Approximate values from a learned model for possibly hypothetical materials (not calculations).

ML-r²SCAN run on Ga3Mg13Ni2Pt6 (P3m1) finished: predicted energy gap = 0.00 eV
ML-r2SCAN+rVV10 run on AgBiMg (F-43m) finished: predicted energy gap = 0.00 eV
ML-r2SCAN+rVV10 run on Ga4SeS5 (P3m1) finished: predicted energy gap = 1.38 eV
ML-r²SCAN run on Cs2Cr2S7 (P-3m1) finished: predicted energy gap = 0.32 eV
ML-r2SCAN+U run on AsCrGd2O7 (Imma) finished: predicted energy gap = 1.91 eV
ML-r²SCAN run on Sr2(BO3)Cl (P-3m1) finished: predicted energy gap = 4.34 eV
ML-r²SCAN run on Cu2Ga4La3 (C2/m) finished: predicted energy gap = 0.00 eV
ML-r²SCAN run on InMg2Ni (P4/mmm) finished: predicted energy gap = 0.00 eV
ML-r²SCAN run on V12Pb3Ge (Pmmm) finished: predicted energy gap = 0.00 eV
ML-r²SCAN run on Cr2Ga4Zr (Pm-3m) finished: predicted energy gap = 0.00 eV
ML-r²SCAN run on Mn2Pd6Au (Fmmm) finished: predicted energy gap = 0.00 eV
ML-r2SCAN+rVV10 run on F8Pd2Sb (C2/m) finished: predicted energy gap = 0.00 eV